ML estimates

[ML-DFT-r2SCAN] Ga₂Os₃Sb₅ [#217], temp. 300 K: isotopically pure lattice thermal conductivity = 8.0 W/(m K)
[ML-r2SCAN+U] BaFeO₆Pt [#149], temp. 300 K: isotopically pure lattice thermal conductivity = 5.2 W/(m K)
[ML-DFT-r2SCAN] RbYO2 [R-3m], at 300 K: isotopically pure lattice thermal conductivity = 8.0 W/(m K)
[ML-DFT-r2SCAN] potassium hexafluoroarsenate [#166], temp. 300 K: isotopically pure lattice thermal conductivity = 0.99 W/(m K)
[ML-DFT-r2SCAN] F₈LiSr₂ [#71], temp. 300 K: isotopically pure lattice thermal conductivity = 1.73 W/(m K)
[ML-DFT-r2SCAN] ordered LiGa₃P₂Se₁.₅S₀.₅ [#71], temp. 300 K: isotopically pure lattice thermal conductivity = 10.2 W/(m K)
[ML-DFT-r2SCAN] Bi₄O₁₈PbSi₅ [#6], temp. 300 K: isotopically pure lattice thermal conductivity = 1.38 W/(m K)
[ML-DFT-r2SCAN] AgSiP [R3m], temperature: 300: mean lattice thermal conductivity with one isotope of each element at 300 K by the Boltzmann equation in r2SCAN = 12.3 W/(m K)
[ML-DFT-r2SCAN] ordered LiVSe₀.₅S₁.₅ [#26], temp. 300 K: isotopically pure lattice thermal conductivity = 5.0 W/(m K)
[ML-DFT-r2SCAN] CaFO₃V [#8], temp. 300 K: isotopically pure lattice thermal conductivity = 2.66 W/(m K)
[ML-r2SCAN+rVV10] HgMg₃OS₃ [#216]: mean lattice thermal conductivity with one isotope of each element at 300 K by the Boltzmann equation in r2SCAN = 4.1 W/(m K)
[ML-r2SCAN+U] cobalt metavanadate [#12], temp. 300 K: isotopically pure lattice thermal conductivity = 4.5 W/(m K)